Machine-learning estimates, not calculations

alpha-quartz GeO2 (P3121), Al on the Ge sublattice next to an interstitial C atom | estimated HSE06 | complex binding energy, Al_Ge(-1) + C_i(+1) → Al_Ge–C_i(0): 1.39 eV
β-Ga2O3, N substituting for O paired with substitutional As on the O site at nearest-neighbour distance | ML-HSE06 (remark: shallow levels aren't counted) | transition level below conduction band (+2/+1): 1.87 eV